| Crystal | Symmetry | Method | Remark | Result |
|---|---|---|---|---|
| Si0.08Sb0.12Te0.54S0.26 glass | - | an ML model of a learned potential | - | density 4.7 g/cm^3 |
| monolayer MoSe2 on In(101) | - | ML-r2SCAN+rVV10 with HSE06 band edges | this method failed a lab check | φ_Bn 0.4 eV |
| Ca5ZnInFeAu2 | P4/nmm, No. 129 | ML-r²SCAN | - | Drude plasma energy ħΩ_p 4.1 eV |
| Cd (10-10)/monolayer PtS2 junction | - | ML-r2SCAN+rVV10 | - | ideal work of separation (unrelaxed) 0.5 J/m^2 |